Surrogate-model predictions

According to ML-predicted HSE06 hybrid DFT, the W-Cl pair (W_{Ga}–Clᵢ) in wurtzite gallium nitride (remark: shallow levels aren't counted) has a transition level ε(0/-) measured from the VBM of 3.19 eV.